ZrGe on CdSe(0001) / ML-r2SCAN with HSE06 band edges (remark: this method failed a lab check) / n-type SBH: -0.42 eV
LaRh$_{3}$/GaSb(110) Schottky contact / ML-r2SCAN with HSE06 band edges (remark: this method failed a lab check) / n-type SBH: 0.36 eV
YNi on Si(001), with segregated O / ML-r2SCAN with HSE06 band edges (remark: this method failed a lab check) / n-type SBH: 0.30 eV
ErS/AlN(000$\bar{1}$) Schottky contact / ML-r2SCAN with HSE06 band edges (remark: this method failed a lab check; 4f levels left out) / n-type SBH: 1.97 eV
Pd$_{2}$Ga/Ge(100) Schottky contact / ML-r2SCAN with HSE06 band edges (remark: this method failed a lab check) / n-type SBH: 0.62 eV
YSi/H-terminated diamond(110) Schottky contact / ML-r2SCAN with HSE06 band edges (remark: this method failed a lab check) / n-type SBH: 4.01 eV
Ta2B on ZnO(000-1) / ML-r2SCAN with HSE06 band edges (remark: this method failed a lab check) / n-type SBH: 0.08 eV
NbRh/Ge(100) Schottky contact / ML-r2SCAN with HSE06 band edges (remark: this method failed a lab check) / n-type SBH: 0.55 eV
TaRu on N-terminated diamond(111) / ML-r2SCAN with HSE06 band edges (remark: this method failed a lab check) / n-type SBH: 1.56 eV
PdSn/Ge(111) Schottky contact / ML-r2SCAN with HSE06 band edges (remark: this method failed a lab check) / n-type SBH: 0.66 eV
Sc$_{5}$Sn$_{3}$/diamond(100) Schottky contact / ML-r2SCAN with HSE06 band edges (remark: this method failed a lab check) / n-type SBH: 4.03 eV
Ti3Rh5 on AlGaN2(000-1) / ML-r2SCAN with HSE06 band edges (remark: this method failed a lab check) / n-type SBH: 1.85 eV
Zr$_{3}$Au/α-Ga$_{2}$O$_{3}$(0001) Schottky contact / ML-r2SCAN with HSE06 band edges (remark: this method failed a lab check) / n-type SBH: -0.04 eV
Pd$_{2}$As/AlP(110) Schottky contact / ML-r2SCAN with HSE06 band edges (remark: this method failed a lab check) / n-type SBH: 0.92 eV
RhBi/4H-SiC(0001) Schottky contact / ML-r2SCAN with HSE06 band edges (remark: this method failed a lab check) / n-type SBH: 1.31 eV
Re/O-terminated diamond(100) Schottky contact / ML-r2SCAN with HSE06 band edges (remark: this method failed a lab check) / n-type SBH: 3.41 eV